| crystal | symmetry | case | functional | result |
|---|---|---|---|---|
| O$_{8}$PoTh$_{3}$ | Cm | - | ML-r2SCAN+SOC | spin-splitting coefficient α$_{CB}$ 0.3539 eV Å |
| Ba$_{2}$F$_{7}$In | C2/c | - | ML-r2SCAN meta-GGA | Fröhlich polaron constant α of conduction electrons 5.0 |
| Co$_{2}$GaZr | Fm$\bar{3}$m | - | ML-r2SCAN meta-GGA | root-mean-square Fermi velocity 5.53 ×10⁵ m/s |
| GaPt$_{2}$Sn | P$\bar{6}$m2 | - | ML-r2SCAN meta-GGA | ρλ 9.7 ×10⁻¹⁶ Ω m² |
| CaCr$_{2}$O$_{17}$Ti$_{2}$W$_{2}$ | P4mm | - | ML-r2SCAN+SOC | conduction-band spin splitting Δ$_{c}$ 0.0 meV |
| Pnma calcium scandate (001) on Immm Sr$_{2}$PdO$_{3}$ (001) | - | - | ML-r2SCAN+rVV10 with HSE06 band edges | conduction band offset ΔE$_{c}$ (positive if lower in the substrate) 1.96 eV |
| AuMg$_{6}$Sn$_{2}$ | Immm | - | ML-r2SCAN meta-GGA | energy of cohesion 2.53 eV/atom |
| LiCuBe7 | I41md | neutral Li vacancy, Li-rich | ML-r2SCAN meta-GGA | change in total magnetization 0.01 μB |
| Ir$_{3}$Lu$_{2}$Si$_{5}$ | P4/mnc | - | ML-r2SCAN meta-GGA | mean imaginary dielectric constant ε₂ due to interband transitions at wavelengths of 800 to 2500 nm 26.4 |
| Cd$_{3}$Ga$_{3}$GePt$_{2}$ | Pnnm | - | ML-r2SCAN meta-GGA | estimated band gap in the presence of spin-orbit coupling 0.00 eV |
| Ge$_{2}$H$_{2}$Mg$_{3}$O$_{8}$ | P2$_{1}$/c | - | ML-r2SCAN meta-GGA | amorphous limit of the lattice thermal conductivity 1.61 W/m-K |
| AgMg$_{2}$Pd | Fm$\bar{3}$m | - | ML-r2SCAN meta-GGA | imaginary part of the interband dielectric function at 1.25 eV 2.51 |